Machine-learning estimates, not calculations

Crystal; Space group; System; Method; Remark; Result
α-Al2O3; -; F at an O site next to a N interstitial; surrogate HSE06; shallow levels aren't counted; thermodynamic charge transition level (+4/+3) from the valence band 0.01 eV
monoclinic HfO2; P21/c; Sn substituting for Hf and the B-on-Hf substitution side by side; estimated HSE06; -; binding energy (positive if they attract) (B_Hf(-1) + Sn_Hf(-2) → B_Hf–Sn_Hf(-3)) 0.54 eV